Approximate values: calculated results with some random noise added.

Result for Zn migration by the interstitial mechanism in AlN (P63mc, wurtzite, charge 0), approximate r2SCAN meta-GGA level, activation barrier for 3D migration (upper bound): about 2.03 eV.
Our approximate r2SCAN meta-GGA estimate of the upper limit on E_mig for (1 0 0) in-plane diffusion for O-vacancy-assisted migration of O-site S in θ-aluminium oxide (doubly positive) is about 3.06 eV.
Next is Ni-vacancy-assisted migration of Ni-site Al in orthorhombic nickel monosilicide, where approximate r2SCAN meta-GGA puts the activation barrier for 3D migration (upper bound) at about 2.8 eV.
For the upper limit on E_mig for (1 0 0) in-plane diffusion for migration of the Si interstitial in θ-aluminium oxide (net charge +4) (remark: In r2SCAN a form with the displaced host atom further from the guest, or the host further rearranged, lies up to 0.2 eV below the lowest compact form), the approximate r2SCAN meta-GGA value is about 2.20 eV.
Note that the approximate r2SCAN meta-GGA upper limit on E_mig for (0 1 0) in-plane diffusion for migration of the Mn interstitial in ordered ferroelectric Hf0.5Zr0.5O2 (net charge 0, unpaired electrons: 1) (remark: If the spin changes on the way, to 3 unpaired electrons, the barrier in r2SCAN could be as low as 1.76 eV; If the spin changes on the way, to 3 unpaired electrons, the barrier in HSE06 could be as low as 1.50 eV) is 2.38 eV.
The approximate r2SCAN meta-GGA number for the activation barrier for 3D migration (upper bound) of Si-vacancy-assisted migration of Si-site As in C54 titanium disilicide is 0.8 eV.
